Estimates, from a fitted model

Columns: ML-estimated formation energy [eV/atom]; ML-estimated Debye temperature [K]
Cs5ErCr2AgCl15: -2.00, 175
K7Ge39: -0.08, 275
RbBrO2F2: -1.16, 184
ordered Li0.5Cs0.5F2: -2.02, 196
Pr0.97Y0.03AsO4: -2.70, 441
GdFe: -0.05, 241
La3O4: -3.71, 329
AuO2: 0.06, 257
CsZnF3: -2.86, 272
H2PdCl6: -0.56, 173
Sc2Ni: -0.38, 306
B2C2O2: -1.33, 624
YRu2: -0.26, 263
SbIBr2F6: -1.56, 145
HfBr3 (P6_3/mmc, #194): -1.55, 132
Sc3Zn22: -0.27, 393
CsVPbO4: -2.12, 201
PdBr3: -0.39, 139
As0.26P0.74: -0.04, 278
EuO2 (Fm-3m, #225): -2.88, 382
Zn2FeGe: -0.09, 337
SrAl3: -0.26, 357
BaIn4: -0.40, 188
CuP (P6_3/mmc, #194): -0.12, 335